These calculated values have been blurred a little, so none is exact.

Entry for Al on Zr's site next to C on O's site in monoclinic ZrO2 (P21/c) (remark: the host may rearrange around Al_Zr–C_O(+5); Al_Zr–C_O(+5) may not be converged): approximate HSE metastable transition level above valence band (+5/+4) = about 3.2 eV.
The approximate HSE data give the metastable transition level above valence band (-1/-2) for the calcium-nitrogen pair (Ca_Hf–N_O) in monoclinic HfO2 (P21/c) as about 2.4 eV.
With approximate HSE, the metastable transition level above valence band (+1/0) for the aluminum-oxygen pair (Al_Zn–O_i) in ZnGaInO4 (P2/m, ordered alloy structure) is about 2.0 eV.
Using approximate HSE, we find that the metastable transition level above valence band (0/-1) for the silicon-zirconium pair (Si_Al–Zr_Al) in α-Al2O3 is about 7.35 eV.
At the approximate r²SCAN level, the metastable transition level above valence band (+1/0) for the boron-vacancy pair (B_Ga–V_As) in GaAs (remark: B_Ga–v_As can rearrange into a lower defect) is about 0.81 eV.
Estimated metastable transition level above valence band (+2/+1) for Al on Ga's site next to interstitial Ga in β-Ga2O3 (C2/m) (approximate r²SCAN): about 2.27 eV.
The metastable transition level above valence band (-1/-2) obtained with approximate PBE0 for In vacancy in bixbyite In2O3 (Ia-3) is about 2.56 eV.
The approximate r²SCAN number for the metastable transition level above valence band (+2/+1) of the zirconium-zirconium pair (Zr_Y–Zr_Y) in cubic Y2O3 is about 4.42 eV.
Approximate HSE | the fluorine-titanium pair (F_O–Ti_Al) in α-Al2O3 | metastable transition level above valence band (0/-1) | 7.64 eV
Question: For the nitrogen-silicon pair (N_O–Si_La) in hexagonal La2O3, what is the metastable transition level above valence band (0/-1) in approximate HSE? Answer: 4.68 eV.
Approximate HSE metastable transition level above valence band (+1/0) for the carbon-hydrogen pair (C_O–H_i) in polar orthorhombic HfO2 (Pca21): about 3.50 eV.
In the approximate HSE description of the carbon-oxygen pair (C_Si–O_i) in 4H-SiC (remark: C_Si–O_i(+1) can rearrange into a lower defect; C_Si–O_i can rearrange into a lower defect), the metastable transition level above valence band (+2/+1) is about -0.06 eV.
The table lists the approximate HSE metastable transition level above valence band (-2/-3) for the sulfur-vacancy pair (S_O–V_Hf) in baddeleyite-type HfO2 (remark: S_O–v_Hf can rearrange into a lower defect) as about 4.29 eV.
The approximate HSE data give the metastable transition level above valence band (0/-1) for the vacancy-hydrogen pair (V_In–H_i) in ZnGaInO4 (P2/m, ordered alloy structure) (remark: the host may rearrange around v_In–H_i(0)) as 0.7 eV.
For the metastable transition level above valence band (+7/+6) for C on O's site next to F on O's site in monoclinic HfO2 (P21/c) (remark: C_O–F_O(+7) has rearranged away from the named sites; C_O–F_O(+7) may not be converged), the approximate HSE value is about 2.17 eV.
Estimated metastable transition level above valence band (+1/0) for the zirconium-zirconium pair (Zr_Sc–Zr_Sc) in cubic Sc2O3 (Ia-3) (approximate HSE): about 4.59 eV.
For the metastable transition level above valence band (+2/+1) for the calcium-tungsten pair (Ca_Hf–W_Hf) in monoclinic HfO2 (P21/c) (remark: the host may rearrange around Ca_Hf–W_Hf(+2)), the approximate HSE value is about 0.46 eV.
Evaluating the metastable transition level above valence band (+1/0) for hydrogen at an interstitial site in monoclinic HfO2 with approximate HSE gives about 5.69 eV.
